Compound & Space group & System & Method & Remark & Result \\
\hline
MgGa$_2$/In$_2$AsP(001) Schottky junction & - & - & ML-r2SCAN & - & interfacial energy per unit area (γ$_{int}$) 0.25 J/m² \\
CeLiCsH$_6$ & P$\bar{3}$1c & - & ML-r2SCAN+rVV10 & - & effective mass of holes 2.42 m0 \\
amorphous Fe50Co23Nb21Zn6 & - & - & ML-r2SCAN & a learned potential made the glass; the modulus is about 15% above a fully relaxed glass's & E 141 GPa \\
h-BN monolayer on a Nb$_2$CS$_2$ electrode & - & - & ML-r2SCAN+rVV10 with HSE06 band edges & this method failed a lab check & Schottky barrier height for electrons 3.98 eV \\
Ni$_4$W$_4$Zr$_3$ & C2/m & (20$\bar{1}$) surface & ML-r2SCAN & - & WF 3.58 eV \\
AgGaTeS & Cc & Mg on Ga's site & an ML model of the study of a defect (r2SCAN+rVV10, against HSE06's band edges) & further charges may be stable & defect formation energy for a midgap Fermi level, minimized over the allowed atomic chemical potentials 0.67 eV \\
Ga$_4$ZnPd$_3$Sr$_2$ & P$\bar{4}$m2 & - & ML-r2SCAN & - & enthalpy of formation -0.65 eV per atom \\
SrYNi2Si4 & Amm2 & - & ML-r2SCAN & - & enthalpy of formation -0.70 eV per atom \\
dolomite-type CaSnB$_2$O$_6$ & - & Al incorporated on the Sn sublattice & ML-HSE06 & further charges may be stable & E(0/-) - E$_{VBM}$ 0.95 eV \\
amorphous SiO2/HfO2 with an oxide layer of 75% Sc and 25% Ac & - & - & ML-r2SCAN & a learned potential made the glass; this method failed a lab check; the HfO2 is largely crystalline & threshold voltage shift -0.286 V \\
HfS$_2$ monolayer on a Mo(111) electrode & - & - & ML-r2SCAN+rVV10 & - & W$_{ad}$ (unrelaxed) 2.15 J/m² \\
Rb2LiScH4Cl2 & R3 & - & ML-HSE06 & - & estimated band-gap energy 3.96 eV \\